Surrogate-model predictions

With ML-predicted HSE, we obtain for a pair made of an interstitial Na atom and a substitutional Sb atom in C (#227) an E_bind for p-type limit, EF = Ev (energy released on pairing) of -1.12 eV.
With ML-estimated HSE, we obtain for a pair made of an interstitial Co atom and a F atom occupying an O lattice site in alpha-Al₂O₃ an E_bind for F_O• + Coᵢ′ → (F_O-Coᵢ)× (energy released on pairing) of 1.36 eV.
Calculations on Ta on Si's site next to interstitial Li in beta-Si3N4 (P63/m) with ML-HSE yield an E_bind for Ta_Si• + Liᵢ• → (Ta_Si-Liᵢ)•• (energy released on pairing) of -0.39 eV.
With ML-predicted HSE, we obtain for a pair made of a Si monovacancy and a Te atom occupying an O lattice site in zircon (ZrSiO₄) an E_bind for Te_O× + V_Si′ → (Te_O-V_Si)′ (energy released on pairing) of 5.23 eV.
With ML-HSE, we obtain for a pair made of an interstitial Ni atom and an interstitial Cl atom in Si an E_bind for neutral defects (energy released on pairing) of 0.32 eV.
With surrogate HSE, we obtain for a pair made of an interstitial Fe atom and an interstitial Co atom in cuprite Cu₂O an E_bind for Coᵢ′ + Feᵢ× → (Coᵢ-Feᵢ)′ (energy released on pairing) of 0.49 eV.
Calculations on B on Si's site next to Ru on Ge's site in zinc-blende SiGe (F-43m) (an ordered alloy) with ML-HSE yield an E_bind for neutral defects (energy released on pairing) of 1.22 eV.
Calculations on interstitial Cu next to interstitial Cu in 4H-SiC (P63mc) with ML-HSE yield an E_bind for Cuᵢ′ + Cuᵢ• → (Cuᵢ-Cuᵢ)× (energy released on pairing) of 1.27 eV.